Surrogate-model predictions

Al3Sc(111)/NiGe(111) by surrogate r2SCAN+rVV10 (remark: this method has passed no lab check, and failed one on pairs that react) -> interfacial work of separation 2.36 J m⁻²
ilmenite-type CaSnO3(10-14) covered by orthorhombic PrScO3(100) by surrogate r2SCAN+rVV10 -> interfacial work of separation 2.18 J m⁻²
cubic Mo3Si(100) covered by tetragonal Nb5Se4(110) by surrogate r2SCAN+rVV10 -> interfacial work of separation 2.19 J m⁻²
anti-ThCr2Si2-type Gd2BiO2(101) covered by orthorhombic SrSn(010) by surrogate r2SCAN+rVV10 -> interfacial work of separation 0.9 J m⁻²
rhombohedral Al4C3(0001) covered by tetragonal Ta2Si(112) by surrogate r2SCAN+rVV10 (remark: this method failed a lab check: work of separation) -> interfacial work of separation 2.27 J m⁻²
tetragonal Ba3In2O6(001) covered by orthorhombic V3B4(110) by surrogate r2SCAN+rVV10 (remark: this method failed a lab check: work of separation) -> interfacial work of separation 1.78 J m⁻²
rhombohedral AgScO2(01-12) covered by tetragonal TeO2(101) by surrogate r2SCAN+rVV10 -> interfacial work of separation 0.65 J m⁻²
P6/mmm ThIr5(10-10) on P63/mmc Ti(0001) by surrogate r2SCAN+rVV10 -> interfacial work of separation 6.09 J m⁻²
Pnma SrRuO3(010) on Pnma SrSnO3(010) by surrogate r2SCAN+rVV10 (remark: this method failed a lab check: work of separation) -> interfacial work of separation 3.09 J m⁻²
P6/mmm YSi2(10-10) on I4/mcm Zr2Ni(101) by surrogate r2SCAN+rVV10 -> interfacial work of separation 3.53 J m⁻²
cubic InSb(100) covered by trigonal MgAl2C2(10-11) by surrogate r2SCAN+rVV10 -> interfacial work of separation 0.92 J m⁻²
layered perovskite Ca3Ti2O7(100) covered by cubic MgS(100) by surrogate r2SCAN+rVV10 -> interfacial work of separation 1.63 J m⁻²
orthorhombic ZnSiN2(100) covered by tetragonal WSi2(001) by surrogate r2SCAN+rVV10 (remark: this method failed a lab check: work of separation) -> interfacial work of separation 2.71 J m⁻²
bixbyite Ho2O3(110) covered by tetragonal Sn(101) by surrogate r2SCAN+rVV10 (remark: this method failed a lab check: work of separation) -> interfacial work of separation 0.89 J m⁻²
tetragonal AlInAs2(100) [zincblende (110)] covered by cubic ScPd3(100) by surrogate r2SCAN+rVV10 (remark: this method failed a lab check: work of separation) -> interfacial work of separation 2.34 J m⁻²
hexagonal Nb4AlC3(0001) covered by face-centered cubic Pb(100) by surrogate r2SCAN+rVV10 -> interfacial work of separation 2.41 J m⁻²
hexagonal Dy(0001) covered by hexagonal SrPd5(10-10) by surrogate r2SCAN+rVV10 -> interfacial work of separation 4.21 J m⁻²
Pnnm PtGe2(101) on Fd-3m YIr2(111) by surrogate r2SCAN+rVV10 -> interfacial work of separation 3.2 J m⁻²
cubic Fe(111) covered by orthorhombic YGe(111) by surrogate r2SCAN+rVV10 -> interfacial work of separation 2.92 J m⁻²
TiN(001)/LaGaO3(100) by surrogate r2SCAN+rVV10 (remark: this method failed a lab check: a work of adhesion's change between two substrates) -> interfacial work of separation 1.79 J m⁻²
I4/mmm Pt2Si(101) on Fm-3m La(100) by surrogate r2SCAN+rVV10 -> interfacial work of separation 3.63 J m⁻²
hexagonal Sr(10-11) covered by tetragonal TaRu(111) by surrogate r2SCAN+rVV10 -> interfacial work of separation 2.87 J m⁻²
P63/mmc Cr2AlC(10-10) on P63/mmc Mg(0001) by surrogate r2SCAN+rVV10 -> interfacial work of separation 1.79 J m⁻²
Au(001)/YB2(10−11) by surrogate r2SCAN+rVV10 (remark: this method has passed no lab check, and failed one on pairs that react) -> interfacial work of separation 2.85 J m⁻²
I-42d CuAlTe2(001) on F-43m CdS(100) by surrogate r2SCAN+rVV10 -> interfacial work of separation 1.68 J m⁻²
rhombohedral CsICl2(01-12) covered by monoclinic Sr2Ru3O10(100) by surrogate r2SCAN+rVV10 (remark: this method failed a lab check: work of separation) -> interfacial work of separation 0.35 J m⁻²
cubic Ge(100) covered by cubic HfC(100) by surrogate r2SCAN+rVV10 (remark: this method failed a lab check: work of separation) -> interfacial work of separation 1.52 J m⁻²
Nb(110)/BaO-terminated BaSnO3(001) by surrogate r2SCAN+rVV10 (remark: this method failed a lab check: a work of adhesion's change between two substrates) -> interfacial work of separation 1.15 J m⁻²
orthorhombic GdScO3(110) covered by anosovite-type Ta3N5(110) by surrogate r2SCAN+rVV10 -> interfacial work of separation 1.87 J m⁻²
cubic VFeSb(110) covered by cubic ZrO2(110) by surrogate r2SCAN+rVV10 -> interfacial work of separation 1.73 J m⁻²
CrSi2-type TaGe2(0001) covered by cubic ScSb(100) by surrogate r2SCAN+rVV10 -> interfacial work of separation 1.98 J m⁻²
Fm-3m Au(111) on Pm-3m PdCu3(100) by surrogate r2SCAN+rVV10 -> interfacial work of separation 3.2 J m⁻²